Estimates from a network trained on simulations (not simulated directly).

ML-HSE06 run on CHfO₄ (space group P-62m) finished: optical permittivity ε_opt = 3.34